Rough figures, taken from calculations and perturbed at random

approximate HSE06 gives La on Hf's site next to Zr on Hf's site in HfO2 (Pca21) a transition level above valence band (0/-1) of 0.77 eV.
approximate HSE06 gives gallium-site iron neighboring gallium-site beryllium in alpha-gallium nitride a transition level above valence band (+1/0) of 0.29 eV.
approximate HSE06 gives nitrogen-site carbon neighboring silicon-site aluminum in sinoite (disilicon dinitride oxide) a transition level above valence band (-1/-2) of 3.41 eV.
approximate HSE06 gives molybdenum-site tantalum neighboring sulfur-site nitrogen in molybdenite (molybdenum disulfide) (P63/mmc) a binding energy (positive if they attract) (N_S(0) + Ta_Mo(-1) → N_S–Ta_Mo(-1)) of 0.65 eV.
approximate r2SCAN gives interstitial potassium (K_i) diffusion in ZnSe (zinc selenide) (F-43m) (zinc-blende, q=+1) a migration barrier (in all three dimensions) of 1.02 eV.
approximate HSE06 gives silicon-site magnesium neighboring silicon-site magnesium in 4H-silicon carbide (remark: Mg_Si–Mg_Si can rearrange into a lower defect) a binding energy (positive if they attract) (Mg_Si(-1) + Mg_Si(0) → Mg_Si–Mg_Si(-1)) of 0.17 eV.
approximate HSE06 gives a hafnium vacancy neighboring silicon-site phosphorus in zircon-type hafnium silicate (remark: P_Si–v_Hf(-5) may not be converged; P_Si–v_Hf can rearrange into a lower defect; v_Hf(-4) may not be converged) a binding energy (positive if they attract) (P_Si(-1) + v_Hf(-4) → P_Si–v_Hf(-5)) of 0.14 eV.
approximate HSE06 gives C on B's site next to Mg on B's site in h-BN (P63/mmc) (remark: C_B–Mg_B(-2) has rearranged away from the named sites) a transition level below conduction band (0/-2) of 0.8 eV.